Approximate values: calculated results with some random noise added.

The approximate r²SCAN (VASP, relaxed) n-SBH change for the S-doped a-Ti0.50Si0.50/Si contact (sample 21, dopant on Si site 2 in plane 3, with 4 Si neighbors) is about -0.60 eV.
Using approximate r²SCAN (VASP, relaxed, spin orbit: False), we find that the n-SBH change for Sb_Si in the film at the a-Ti0.50Si0.50/Si interface (sample 12, site 1, neighbors: 2 Ti, 2 Si) is about -0.1 eV.
Estimated n-SBH change for Sb for Si in plane 4 (site 1, with 1 Ge and 3 Si as neighbours) at a contact of amorphous Ti0.50(Si,Ge)0.50 on Si0.5Ge0.5, sample 2 (approximate r²SCAN (VASP, relaxed, spin orbit: False)): about -0.4 eV.
In approximate HSE06 with spin–orbit coupling, the n-SBH change associated with In for Si in plane 2 (site 3, with 1 Mo and 4 Si as neighbours) at a contact of amorphous Mo0.33Si0.67 on Si, sample 1 is about 0.06 eV.
Approximate HSE06 with spin–orbit coupling | a-Ti0.50Si0.50/Si (wide contact sample 7, dopant: Sn_Si, plane 3, site 1, NN: 4 Si) | n-SBH change | about -0.02 eV
Note on As_Si at the a-Ti0.50(Si,Ge)0.50/Si0.5Ge0.5 contact (sample 2, plane 5, site 1, neighbours: 2 Ge, 2 Si): n-SBH change with approximate r²SCAN (VASP, relaxed) is about -0.76 eV.
Note that the approximate HSE06 (VASP, unrelaxed, k points: 2) n-SBH change for As_Si in the film at the a-Ti0.50Si0.50/Si interface (sample 1, site 1, neighbors: 4 Ti, 1 Si) is about -0.10 eV.
Within approximate r²SCAN (VASP, relaxed, k points: 4, spin orbit: False), the n-SBH change for the Sn dopant occupying Si site 1 in plane 1 of an amorphous Ti0.50Si0.50 contact to Si (3 Ti and 3 Si nearest neighbors, sample 7) comes to about -0.02 eV.
The approximate r²SCAN (VASP, relaxed) result for the n-SBH change of a-Ti0.50Si0.50/Si (wide contact sample 2, dopant: As_Si, plane 5, site 3, NN: 4 Si) is -0.4 eV.
In approximate HSE06 with spin–orbit coupling, the n-SBH change associated with the As-doped a-Ti0.50Ge0.50/Ge contact (sample 2, dopant on Ge site 1 in plane 3, with 4 Ge neighbors) is -0.28 eV.
In this work, the n-SBH change for S in a void of the film (site 2, with 1 Ti and 4 Si as neighbours) at a contact of amorphous Ti0.50Si0.50 on Si, sample 1 at the approximate r²SCAN (VASP, relaxed, force limit: 0.02, k points: 4) level is about 0.00 eV.
Within the approximate HSE06 with spin–orbit coupling approximation, the n-SBH change for the B-doped a-Ti0.50Si0.50/Si contact (sample 1, dopant on Si site 4 in plane 5, with 4 Si neighbors) takes the value about 0.98 eV.
This section concerns the Al-doped a-Ti0.33Si0.67/Si contact (sample 4, dopant on Si site 2 in plane 2, with 4 Si neighbors), whose n-SBH change in approximate r²SCAN (VASP, relaxed, k points: 4) is 0.41 eV.
Checked the approximate HSE06 with spin–orbit coupling n-SBH change for the P-doped a-Co0.50Si0.50/Si contact (sample 1, dopant on Si site 1 in plane 4, with 4 Si neighbors) and got about -0.50 eV.
When an amorphous Ti0.50Si0.50 contact on Si (sample 23) with As at void site 1 of the film, next to 4 Ti and 3 Si atoms is treated with approximate HSE06 with spin–orbit coupling, the n-SBH change is about -0.03 eV.
Modelling Al_Ge on the film side of the a-Ti0.33(Si,Ge)0.67/Si0.5Ge0.5 contact (sample 3, site 6, neighbors: 3 Ti + 1 Ge + 2 Si) with approximate r²SCAN (Ansatz, unrelaxed, k points: 2), one finds that the n-SBH change is about 0.0 eV.
The table lists the approximate HSE06 with spin–orbit coupling n-SBH change for the Sn-doped a-Ti0.50(Si,Ge)0.50/Si0.5Ge0.5 contact (wide-cell sample 3, dopant on Ge site 5 in plane 4, with 1 Ge and 3 Si neighbors) as -0.09 eV.
Note on Se_Si at the a-Ti0.33(Si,Ge)0.67/Si0.5Ge0.5 contact (sample 4, plane 4, site 1, neighbours: 1 Ge, 3 Si): n-SBH change with approximate r²SCAN (VASP, relaxed) is about -0.5 eV.
